# Output of a DFT surrogate for materials that may not exist (not simulated directly)

Compound; Space group; Case; Theory; Remark; Result
MgAl2Se4; Fd-3m; temperature: 300; ML-r2SCAN; -; mean lattice thermal conductivity with one isotope of each element at 300 K by the Boltzmann equation in r2SCAN 6.8 W/(m K)
Al0.1875Ga0.8125As0.6875Sb0.3125/InP heterojunction, (001) orientation, at the in-plane lattice constant of InP; -; -; ML-HSE06+SOC; this method failed a lab check; hole barrier from the first layer into the second 0.69 eV
PbTa2N4(110) surface; Pna21; -; ML-r2SCAN+rVV10; -; ionization potential 4.93 eV
CuHgSiSbS2; P21; -; ML-HSE06; -; predicted band gap 1.13 eV